compound & functional & remark & formation energy [eV/atom] \\
\hline
a-Ti$_{22.4}$B$_{9.3}$P$_{2.8}$O$_{65.6}$ & ML-r²SCAN+rVV10 & a learned potential made the glass & -3.01 \\